ML estimates for materials that may not exist (not calculations):

Formula; Symmetry; Method; Young's modulus [GPa]
Ge5Mo4Rh; P4/mmm; ML-r2SCAN; 197
La2ZnMo5Ir3W7; Cm; ML-r2SCAN; 226
OsTaGaC; P-3m1; ML-r2SCAN; 284
Er2Mn3Sn; R-3m; ML-r2SCAN; 119
IrLuVO4; P41; ML-r²SCAN+U; 189
SWO3; P21; ML-r2SCAN; 67
Mg3Al15Pd4Au; P4/mmm; ML-r2SCAN; 96
MgCdBeAs2; Cmme; ML-r²SCAN+rVV10; 84
AgCaF3; R3c; ML-r²SCAN+rVV10; 43
Hf3Ti2NbSb3As3; Cmmm; ML-r2SCAN; 161
Sr6PdIr; Amm2; ML-r²SCAN+rVV10; 31
Ba3InTa4O12; Im-3m; ML-r2SCAN; 251
ScTi3Mn8; P3m1; ML-r2SCAN; 181
Bi2Ge4Te7; R-3m; ML-r²SCAN+D4; 57
YSc3Sb4Se9S3; R3m; ML-r2SCAN; 56
IrAsO3; P21/c; ML-r2SCAN; 93